Rough figures, taken from calculations and perturbed at random

approximate HSE06 gives an empty O lattice site immediately neighbouring the Sr vacancy in tetragonal SrTiO3 (remark: sensitive to the host's soft mode; the perfect host can distort, which the reference lacks; the host may rearrange around v_O–v_Sr(+2); the host may rearrange around v_Sr(0)) a binding energy evaluated at the host's own trapped hole's level of 0.21 eV.

approximate HSE06 predicts that one Mg atom in place of a host Hf atom adjacent to a vacancy left by a missing O atom in m-HfO2 has a binding energy (positive if they attract) (Mg_Hf(-2) + v_O(+2) → Mg_Hf–v_O(0)) of 1.91 eV.

approximate HSE06 gives a complex of arsenic incorporated on the silicon sublattice and vanadium incorporated on the silicon sublattice in 4H-SiC (P63mc, #186) a binding energy (positive if they attract) (As_Si(+1) + vanadium_Si(-1) → As_Si–vanadium_Si(0)) of 0.65 eV.

approximate HSE06 predicts that S occupying one O site directly beside one Ge atom in place of a host Si atom in alpha-quartz SiO2 (P3221) (remark: Ge_Si–S_O(+3) may not be converged; the host may rearrange around Ge_Si–S_O(+3); S_O(+2) may not be converged; the host may rearrange around S_O(+2)) has a binding energy (positive if they attract) (Fermi level at the valence band's top) of 1.51 eV.

approximate HSE06 predicts that the V_O-V_Zr complex in Hf0.5Zr0.5O2 in hafnia's polar orthorhombic form, with Hf and Zr in alternate (001) planes (remark: the host may rearrange around v_O–v_Zr(0); v_Zr can rearrange into a lower defect) has a complex binding energy, v_O(+2) + v_Zr(-2) → v_O–v_Zr(0) of 2.3 eV.

approximate HSE06 gives a Cu_Ga substitution in zinc-blende GaAs (F-43m) a transition level above valence band (0/-1) of 0.19 eV.

approximate HSE06 gives substitutional Si on the Al sublattice beside substitutional B on the Al sublattice in wurtzite AlN a Fermi-level-dependent binding energy at the conduction band's bottom of 0.79 eV.

approximate HSE06 predicts that C at a site normally held by O with one La atom in place of a host Al atom as its nearest neighbour in α-Al2O3 has a binding energy (positive if they attract) (between neutral defects) of 0.84 eV.

approximate HSE06 predicts that N on O's site next to Ti on Zr's site in monoclinic ZrO2 (remark: N_O–Ti_Zr(+5) may not be converged) has a ε(+5/+4) referenced to the valence band edge of 1.39 eV.

approximate r2SCAN gives the interstitial Ar atom, q = 0 in Y2O3 (Ia-3) (bixbyite) a diffusion barrier (in all three dimensions) of 2.12 eV.

approximate HSE06 predicts that a nearest-neighbor pair of an extra, interstitial fluorine atom and boron in place of one silicon atom in silicon has a binding energy (positive if they attract) (between neutral defects) of 1.35 eV.

approximate HSE06 predicts that the N vacancy with O occupying one N site as its nearest neighbour in orthorhombic Si2N2O (remark: v_N can rearrange into a lower defect) has a binding energy of the pair in charge state +2 of -0.38 eV.